Rough figures, taken from calculations and perturbed at random.

As for the Au–Ga complex (Au_Si–Ga_Si) in silicon, the E_bind for neutral defects (isolated defects minus complex) with approximate DFT-HSE06 comes out at 1.52 eV.
The approximate DFT-HSE06 data give the dopant segregation energy (interface minus Si bulk) for F as an interstitial at the interface of Si0.5Ge0.5 on Si(001) (1.69×10¹⁴ per cm²) (remark: the alloy is an ordered stand-in) as 0.00 eV.
Turning to the Mg–Zn complex (Mg_Zn–Zn_i) in zinc oxide (remark: Mg_Zn–Zn_i(+2) has rearranged away from the named sites), the approximate DFT-HSE06 E_bind for neutral defects (isolated defects minus complex) amounts to 0.73 eV.
For the Si–Si complex (Si_Al–Si_Al) in theta-alumina (C2/m), approximate DFT-HSE06 gives the E_bind for neutral defects (isolated defects minus complex) as 1.8 eV.
For the Al–F complex (Al_Zr–F_O) in monoclinic zirconia, we find the approximate DFT-HSE06 E_bind for neutral defects (isolated defects minus complex) to be 4.7 eV.
